Surrogate-model predictions

1. monoclinic ZrO2, Cl–Ga complex (Cl_O–Ga_O): ML-estimated HSE06 (remark: shallow levels aren't counted) double donor level (+1/+2) above Ev 2.79 eV
2. 4H-SiC (P63mc, no. 186), Cl–Be complex (Cl_C–Be_i): ML-predicted HSE06 (remark: shallow levels aren't counted) transition level (+3/+5) above Ev 0.43 eV